Machine-learning estimates, not calculations

compound; functional; remark; interfacial work of separation [J/m^2]
fcc Ag(100) on a cubic SrTiO₃(110) substrate; ML-estimated r2SCAN+rVV10; this method failed a lab check: work of separation; 0.8
F-43m InSb(100) on R-3m SrCN2(01-12); ML-estimated r2SCAN+rVV10; -; 0.38
rhombohedral InF₃(0001) on an α-AlAsO₄(0001) substrate; ML-estimated r2SCAN+rVV10; -; 1.29
hcp Er(101̄1) on an orthorhombic Ni₃B(010) substrate; ML-estimated r2SCAN+rVV10; -; 4.38
CsCl-type SmRh(110) on a layered LiNbO₂(0001) substrate; ML-estimated r2SCAN+rVV10; this method failed a lab check: work of separation; 1.53
Tl(0001) on W-ended WC(0001) (tungsten carbide structure); ML-estimated r2SCAN+rVV10; this method has passed no lab check, and failed one on pairs that react; 2.17
Fd-3m MgCu2(100) on P41212 SiO2(001); ML-estimated r2SCAN+rVV10; this method failed a lab check: work of separation; 2.99
cubic Ta₃Al₂C(100) on an α-Po(100) substrate; ML-estimated r2SCAN+rVV10; -; 1.99
hexagonal Ho(101̄1) on a trigonal Ti₂O(0001) substrate; ML-estimated r2SCAN+rVV10; -; 3.24
tetragonal Ta₂Si(112) on a D0a TaNi₃(001) substrate; ML-estimated r2SCAN+rVV10; -; 4.97
monoclinic HgCdO₂(100) on a zircon-type YVO₄(100) substrate; ML-estimated r2SCAN+rVV10; -; 1.11
orthorhombic InS(010) on a tetragonal Cu₂S(102) substrate; ML-estimated r2SCAN+rVV10; -; 0.59
trigonal Ta₂C(101̄0) on an orthorhombic Sr₃As₄(010) substrate; ML-estimated r2SCAN+rVV10; this method failed a lab check: work of separation; 2.6
Pm-3m MgAg(100) on I4/mcm CuAl2(110); ML-estimated r2SCAN+rVV10; -; 2.09
cubic HfW₂(100) on a fcc Ag(111) substrate; ML-estimated r2SCAN+rVV10; -; 3.09
cubic Nb₃Sn(100) on a rhombohedral KLaO₂(101̄4) substrate; ML-estimated r2SCAN+rVV10; this method failed a lab check: work of separation; 1.43
cubic Ir(111) on a rock-salt KI(110) substrate; ML-estimated r2SCAN+rVV10; this method failed a lab check: work of separation; 0.75
WC-type ZrTe(101̄0) on a cubic LaRu₂(111) substrate; ML-estimated r2SCAN+rVV10; -; 1.64
fcc Pt(110) on a tetragonal CdGeAs₂(100) substrate; ML-estimated r2SCAN+rVV10; this method failed a lab check: work of separation; 2.9
tetragonal Hf₃Si₂(100) on a fcc Co(111) substrate; ML-estimated r2SCAN+rVV10; -; 3.69
Fm-3m LaTe(100) on Fd-3m LaRh2(111); ML-estimated r2SCAN+rVV10; -; 1.95
Pm-3m LaSn3(111) on Pm-3m ScAl3(111); ML-estimated r2SCAN+rVV10; -; 1.72
hexagonal Y₅Ge₃(101̄0) on a hexagonal MgB₂(101̄1) substrate; ML-estimated r2SCAN+rVV10; -; 2.75
rutile IrO₂(101) on a hexagonal Mo₂GaC(0001) substrate; ML-estimated r2SCAN+rVV10; -; 5.1